Calculated results with some random noise added

formula  space group  system  functional  remark  result
cubic Y$_2$O$_3$  -  Zr at the Y position neighboring Zr at the Y position  approximate HSE06  -  (2+/0) transition level above the valence band 5.03 eV
monoclinic HfO$_2$  P2$_1$/c  W at the Hf position neighboring Ba at the Hf position  approximate HSE06  some electrons of Ba_Hf–W_Hf(-3) may be the host's own  (2-/3-) triple acceptor level above the valence band 5.5 eV
hexagonal La$_2$O$_3$  -  vacancy on the La sublattice  approximate HSE06  the host may rearrange around v_La(0); the host may rearrange around v_La(-1)  acceptor ionization energy (0/1-) 1.3 eV
tungstenite (WS$_2$)  P6$_3$/mmc  vacancy on the W sublattice neighboring Re at the W position  approximate HSE06  -  acceptor ionization energy (0/1-) 0.38 eV
c-BAs  -  vacancy on the As sublattice neighboring C at the As position  approximate HSE06  C_As–v_As(-1) can rearrange into a lower defect; C_As–v_As(-2) can rearrange into a lower defect; at or just beyond a band edge in HSE06  (1-/2-) double acceptor level above the valence band 2.03 eV
α-Al$_2$O$_3$  -  vacancy on the Al sublattice neighboring Cl at the O position  approximate HSE06  Cl_O–v_Al(+3) can rearrange into a lower defect; Cl_O–v_Al(+2) can rearrange into a lower defect; Cl_O–v_Al can rearrange into a lower defect  (3+/2+) triple donor level above the valence band 0.11 eV
4H-SiC  P63mc  P on C's site next to vanadium (V, which isn't a vacancy) on Si's site  approximate HSE06  -  (1+/0) donor level above the valence band 1.52 eV
zircon (ZrSiO$_4$)  -  vacancy on the Si sublattice  approximate HSE06  the host may rearrange around v_Si(-1); v_Si can rearrange into a lower defect  (1-/4-) transition level above the valence band 2.71 eV
ordered Hf$_{0.5}$Zr$_{0.5}$O$_2$  Pc  Mg at the Hf position neighboring Al at the Zr position, an ordered alloy  approximate HSE06  the host may rearrange around Al_Zr–Mg_Hf(-1); Al_Zr–Mg_Hf can rearrange into a lower defect  (1-/3-) transition level above the valence band 1.5 eV
monoclinic ZrO$_2$  -  vacancy on the O sublattice neighboring Nb at the Zr position  approximate HSE06  -  (2+/1+) double donor level above the valence band 2.98 eV
Ga1 In1 O4 Zn1  P2/m  Sn at the Ga position neighboring N at the O position, an ordered alloy  approximate HSE06  -  (1+/0) donor level above the valence band 1.38 eV
diamond cubic Si  -  substitutional Zn neighboring substitutional Ge  approximate HSE06  -  acceptor ionization energy (0/1-) 1.01 eV
zinc-blende GaAs  F-43m  Be on Ga's site next to a vacancy of As  approximate HSE06  the host may rearrange around Be_Ga–v_As(-2)  (0/2-) transition level above the valence band 1.26 eV
wurtzite GaN  P63mc  Li on Ga's site next to Sc on Ga's site  approximate HSE06  -  (1-/2-) double acceptor level above the valence band 0.83 eV
rutile TiO$_2$  -  vacancy on the Ti sublattice neighboring F at the O position  approximate HSE06  sensitive to the host's soft mode; the host may rearrange around F_O–v_Ti(+1); F_O–v_Ti can rearrange into a lower defect  (1+/3-) transition level above the valence band 1.26 eV
zinc-blende GaSb  -  vacancy on the Sb sublattice neighboring Te at the Sb position  approximate HSE06  Te_Sb–v_Sb(0) can rearrange into a lower defect; the host may rearrange around Te_Sb–v_Sb(0); Te_Sb–v_Sb can rearrange into a lower defect  (0/2-) transition level above the valence band 0.74 eV